Rough figures, taken from calculations and perturbed at random

| crystal | space group | case | method | (−/2−) level relative to the valence band maximum [eV] |
|---|---|---|---|---|
| monoclinic ZrO2 | P21/c | Ga on Zr's site next to a vacancy of O | approximate HSE06 | 5.62 |